We used a machine-learned model to estimate what the named method would give for every value below; these are not calculations or measurements. Some random noise has been added.

The relaxed film-substrate work of separation for the Ir(111)/Sr2TiO4(001) (K2NiF4 structure) interface with F at 6.0 atoms per nm² (remark: not checked against measurements), according to estimated r2SCAN, is about 1.4 J/m².
The table lists the estimated r2SCAN+rVV10 relaxed separation work for the Rh(001)/AlF3(10-10) (rhombohedral trifluoride structure) interface after the addition of an amount of C equivalent to 1.00 ML (remark: this method failed a lab check: a work of adhesion's change between two substrates) as 0.21 J/m2.
The estimated r2SCAN functional places the work of separation (relaxed separated slabs minus the joined interface, per unit area, with the impurity on its preferred side) for the Ir(001)/Ni2Si(210) (Co2Si structure) interface after the addition of H at a coverage of 1.06 ML (remark: not checked against measurements) at 1.80 J/m2.
The estimated r2SCAN data give the segregation energy (final minus initial energy as the dopant leaves the semiconductor interior for the best interface site) for an extra vanadium atom between lattice sites placed at the MgIn-on-Si(001) interface (remark: an idealized interface) as about -1.4 eV.
The relaxed interfacial work of separation obtained with estimated r2SCAN for Cu(111) bonded to LiF(110) (rock salt structure) with F at a coverage of 0.40 ML in between (remark: not checked against measurements) is 0.7 J/m².
Note that the estimated r2SCAN segregation energy per dopant atom for interstitial Zr at the boundary between Si(001) and a film of CoAl (remark: an idealized interface) is about -2.4 eV.
Property: incremental binding energy (separate cluster and interstitial minus the combined complex, all neutral); system: the SV complex in Ge with interstitial O attached; estimated HSE06 value: 1.6 eV.
For one Zn atom in place of a host Si atom in the interfacial region of Y/Si(111) (remark: an idealized interface), estimated r2SCAN gives the bulk-to-interface segregation energy as -2.1 eV.
In this work, the neutral-pair binding energy for one Cr atom in place of a host Si atom in the first coordination shell of one Cu atom in place of a host Si atom in Si at the estimated HSE06 level is 1.27 eV.
In the case of the Cu_i defect located at the Ge(001)/Er3Si5 boundary (remark: an idealized interface), the minimum segregation energy (interface minus semiconductor interior, at the most favourable site) from estimated r2SCAN is -2.3 eV.
